Approximate values from a learned model for materials that may not exist (not calculations).

[ML-r2SCAN+rVV10] orthorhombic Ca2ZnAs2 (space group Ibam, #72): mean electron mass = 0.55 electron masses
[ML-r2SCAN+rVV10] cubic Sr3LaAsSe3 (space group I-43m, #217): mean electron mass = 0.44 electron masses